Estimates, from a fitted model

# ML-estimated optical refractive index; ML-estimated thermal conductivity [W/(m K)]; ML-estimated high-frequency dielectric constant; ML-estimated average atomic volume [Å³]; ML-estimated shear modulus [GPa]
CoH$_6$NCl$_5$ = 1.67, 1.49, 2.90, 14.52, 9.5
RhCuCa$_2$O$_3$P = 2.52, 3.79, 6.9, 13.61, 55
Ba3MoW3N10 = 2.80, 3.45, 6.9, 16.24, 38.8
ZnIn$_2$Se$_{0.4}$S$_{3.6}$ = 2.49, 2.95, 5.9, 23.1, 23.0
Al$_6$PbTe$_{10}$ = 2.88, 0.94, 7.4, 32.2, 13.8
O$_4$PbTi = 2.48, 5.4, 5.8, 11.99, 69
Li$_2$Te$_2$O$_7$ = 1.89, 5.3, 3.63, 10.78, 67
Fe0.975Mn0.018Mg0.005Cu0.0001Ca0.0019CO3 = 1.83, 4.24, 3.28, 9.85, 44.7